1. Hf3Na (Fm-3m, No. 225): ML-r²SCAN resistivity ρ at 300 K 56 μΩ cm
2. tetragonal CoPt(001) covered by tetragonal tin(100): ML-r2SCAN+rVV10 (remark: this method failed a lab check) ideal work of separation 3.0 J m-2
3. ZnCdGe2Sb4 (I-4, No. 82), Ni_i defect: an ML model of the study of a defect (r2SCAN, against HSE06's band edges) (remark: further charges may be stable) E_f(defect) at E_F = (E_V + E_C)/2 for the most favorable chemical potentials 1.7 eV
4. Sr2MgPt4Al3 (P-4m2): ML-r²SCAN ω_p 4.6 eV